Estimated by a model fitted to DFT

crystal	method	remark	work of separation W$_{sep}$ [J m⁻²]
monoclinic CuAl(001)/full-Heusler Co$_2$FeAl(100) stack	surrogate r2SCAN+rVV10	-	4.9
orthorhombic ScGe(111)/orthorhombic Ag$_2$O$_3$(110) stack	surrogate r2SCAN+rVV10	this method failed a lab check: work of separation	6.2
body-centered cubic Ta(100)/L12 TmIn$_3$(100) stack	surrogate r2SCAN+rVV10	-	3.4
P63/mmc NbSe2(0001) on I41/amd Mo2N(001)	surrogate r2SCAN+rVV10	-	2
hexagonal TaB$_2$(0001)/tetragonal Ta$_2$Ni(101) stack	surrogate r2SCAN+rVV10	-	5.1
L12 NbRh$_3$(110)/tetragonal AgLaOS(001) stack	surrogate r2SCAN+rVV10	this method failed a lab check: work of separation	2.5
cubic VN(100)/orthorhombic perovskite SrNbO$_3$(010) stack	surrogate r2SCAN+rVV10	-	2.6
Zn(0001) on ZrO2(210) (polar orthorhombic hafnia structure)	surrogate r2SCAN+rVV10	this method failed a lab check: a work of adhesion's change between two substrates	0.8
hexagonal TiB$_2$(10-11)/orthorhombic CoGe$_2$(201) stack	surrogate r2SCAN+rVV10	-	3.1
hexagonal GaS(0001)/orthorhombic Y$_3$TaO$_7$(110) stack	surrogate r2SCAN+rVV10	-	0.5
I4/mmm Ca4P2O(001) on I41/amd CaCrO4(110)	surrogate r2SCAN+rVV10	-	0.7
cubic ScS(100)/orthorhombic IrSi(011) stack	surrogate r2SCAN+rVV10	-	2.1
baddeleyite-type ZrO$_2$(111) with a Mg(0001) overlayer	surrogate r2SCAN+rVV10	this method failed a lab check: a work of adhesion's change between two substrates	0.8
cubic HoTl(100)/rhombohedral KLaO$_2$(0001) stack	surrogate r2SCAN+rVV10	this method failed a lab check: work of separation	0.4
P42/mnm FeGa3(111) on P63mc BeO(10-10)	surrogate r2SCAN+rVV10	-	0.8
cubic YPd$_3$(111)/tetragonal Pt$_3$Ge(101) stack	surrogate r2SCAN+rVV10	-	3.5